Estimated by a model fitted to DFT

Task: estimate the estimated HSE06 result for a complex of a substitutional Cu impurity at the Hf site and a substitutional Mo impurity at the Hf site in polar orthorhombic HfO₂ (space group Pca2₁) (remark: shallow levels aren't counted).
Answer: (+2/+1) double donor level above the valence band 0.69 eV

Q: What does ML-predicted HSE06 give for a complex of N at a substitutional site and interstitial F in Ge?
A: The complex binding energy for (N_Ge–Fᵢ)⁻² from N_Ge⁻¹ + Fᵢ⁻¹ (energy released on pairing) is 0.31 eV.

Q: What does ML-estimated HSE06 give for a complex of interstitial Co and interstitial Co in zinc blende ZnS (remark: shallow levels aren't counted)?
A: The (+3/+2) triple donor level above the valence band is 0.1 eV.

Task: estimate the surrogate r2SCAN result for Co migration by the interstitial mechanism in GaN (space group P63mc) (wurtzite, charge 0).
Answer: migration barrier 0.74 eV

Task: estimate the estimated HSE06 result for a complex of a substitutional Be impurity at the Si site and a substitutional C impurity at the O site in alpha-quartz SiO₂.
Answer: complex binding energy for Fermi energy at the valence band edge (energy released on pairing) 7.07 eV

Q: What does estimated HSE06 give for vacancy-mediated Ga diffusion on the In sublattice in bixbyite In₂O₃ (triply negative)?
A: The migration barrier is 2.12 eV.

Task: estimate the ML-predicted HSE06 result for a complex of a substitutional C impurity at the O site and interstitial Cr in theta-Al₂O₃.
Answer: complex binding energy for (C_O–Crᵢ)⁰ from C_O⁻¹ + Crᵢ⁺¹ (energy released on pairing) 2.24 eV

Task: estimate the ML-HSE06 result for a complex of a substitutional Al impurity at the Zr site and a substitutional W impurity at the Hf site in ordered Hf₀.₅Zr₀.₅O₂ (space group Pc) (atomically ordered alloy).
Answer: complex binding energy for (Al_Zr–W_Hf)⁺¹ from Al_Zr⁻¹ + W_Hf⁺² (energy released on pairing) 0.68 eV

Task: estimate the ML-predicted HSE06 result for a complex of a substitutional As impurity at the Ga site and a substitutional Hf impurity at the In site in ZnGaInO₄ (space group P2/m) (atomically ordered alloy) (remark: shallow levels aren't counted).
Answer: (+3/+1) transition level below the conduction band 0.56 eV

Task: estimate the ML-estimated HSE06 result for Mg on Ti's site next to W on Ti's site in anatase TiO2 (space group I41/amd).
Answer: complex binding energy for (Mg_Ti–W_Ti)⁻¹ from Mg_Ti⁻² + W_Ti⁺¹ (energy released on pairing) 0.27 eV

Task: estimate the ML-predicted HSE06 result for Ag on Al's site next to As on N's site in wurtzite AlN (space group P63mc).
Answer: complex binding energy for (Ag_Al–As_N)⁺² from Ag_Al⁰ + As_N⁺² (energy released on pairing) 3.32 eV

Task: estimate the estimated HSE06 result for Ge on Ga's site next to interstitial N in zinc-blende GaAs (space group F-43m).
Answer: complex binding energy for (Ge_Ga–Nᵢ)⁺¹ from Ge_Ga⁺¹ + Nᵢ⁰ (energy released on pairing) 0.17 eV